Estimates for ideal, clean interfaces

Calculations on R-3m AgScO2(01-12) on Pnma SrIn2O4(001) with ML-estimated r2SCAN+rVV10 yield a work of separation of 1.25 J/m².
With ML-estimated r2SCAN+rVV10, we obtain for Fm-3m ThSe(100) on P41212 Ti5Si4(001) a work of separation of 2.04 J/m².
Calculations on Sr(111)/wurtzite-type ZnO(11$\bar{2}$0) with ML-estimated r2SCAN+rVV10 (remark: this method failed a lab check: a work of adhesion's change between two substrates) yield a work of separation of 1.58 J/m².
With ML-estimated r2SCAN+rVV10, we obtain for the cubic pyrochlore Ca$_2$Ta$_2$O$_7$(100)/cubic LaN(100) interface a work of separation of 1.54 J/m².
With ML-estimated r2SCAN+rVV10, we obtain for CuAu(101)/TiO2-terminated cubic perovskite-type BaTiO$_3$(001) (remark: this method failed a lab check: a work of adhesion's change between two substrates) a work of separation of 1.19 J/m².
With ML-estimated r2SCAN+rVV10, we obtain for the monoclinic Nb$_2$O$_5$(001)/trigonal BeF$_2$(10$\bar{1}$1) interface a work of separation of 0.89 J/m².
With ML-estimated r2SCAN+rVV10, we obtain for the hexagonal Hf(10$\bar{1}$1)/hexagonal Hf$_5$Si$_3$(10$\bar{1}$0) interface a work of separation of 3.88 J/m².
Calculations on the hexagonal NdGa$_2$(10$\bar{1}$2)/cubic BaSnO$_3$(100) interface with ML-estimated r2SCAN+rVV10 (remark: this method failed a lab check: work of separation) yield a work of separation of 2.71 J/m².
With ML-estimated r2SCAN+rVV10, we obtain for the hexagonal Mo$_2$GaC(0001)/rhombohedral NaLuS$_2$(0001) interface (remark: this method failed a lab check: work of separation) a work of separation of 0.49 J/m².
With ML-estimated r2SCAN+rVV10, we obtain for the cubic TiCoSb(110)/monoclinic Lu$_2$WO$_6$(001) interface a work of separation of 1.8 J/m².
Calculations on the orthorhombic MoGe$_2$(101)/cubic Cu$_3$Au(100) interface with ML-estimated r2SCAN+rVV10 yield a work of separation of 3.01 J/m².
With ML-estimated r2SCAN+rVV10, we obtain for the orthorhombic Zr$_2$Se(010)/orthorhombic CoGe$_2$(110) interface a work of separation of 3.03 J/m².
Calculations on the face-centered cubic Pt(100)/orthorhombic Nb$_2$C(201) interface with ML-estimated r2SCAN+rVV10 yield a work of separation of 5.41 J/m².
With ML-estimated r2SCAN+rVV10, we obtain for the orthorhombic BaCu$_2$S$_2$(100)/trigonal MgI$_2$(0001) interface a work of separation of 0.36 J/m².
With ML-estimated r2SCAN+rVV10, we obtain for P63/mmc WB2(0001) on Fm-3m K2Se(111) (remark: this method failed a lab check: work of separation) a work of separation of 0.48 J/m².
Calculations on the cubic ZrRh$_3$(110)/rhombohedral B$_{13}$C$_2$(0001) interface with ML-estimated r2SCAN+rVV10 yield a work of separation of 4.39 J/m².
Calculations on the wurtzite-derived Mg$_2$PN$_3$(100)/rhombohedral AlF$_3$(0001) interface with ML-estimated r2SCAN+rVV10 yield a work of separation of 0.55 J/m².
Calculations on the CuAu-I-type MnPt(101)/rhombohedral HgIn(01$\bar{1}$2) interface with ML-estimated r2SCAN+rVV10 yield a work of separation of 2.06 J/m².
Calculations on the orthorhombic SrCO$_3$(001)/hexagonal ScAl$_3$C$_3$(0001) interface with ML-estimated r2SCAN+rVV10 yield a work of separation of 2.22 J/m².
Calculations on the rhombohedral KLuS$_2$(10$\bar{1}$4)/NaCl-type LiI(110) interface with ML-estimated r2SCAN+rVV10 yield a work of separation of 0.4 J/m².
Calculations on Os(0001)/Y-terminated aluminium diboride-type YB$_2$(0001) with ML-estimated r2SCAN+rVV10 (remark: this method has passed no lab check, and failed one on pairs that react) yield a work of separation of 3.94 J/m².
With ML-estimated r2SCAN+rVV10, we obtain for the orthorhombic YSi(001)/cubic ErSb(100) interface a work of separation of 1.22 J/m².
Calculations on Pm-3m BaMoO3(111) on C2/m Pt3Si(11-1) with ML-estimated r2SCAN+rVV10 yield a work of separation of 3.78 J/m².
Calculations on the orthorhombic PtGe(011)/cubic SrMg(111) interface with ML-estimated r2SCAN+rVV10 yield a work of separation of 2.5 J/m².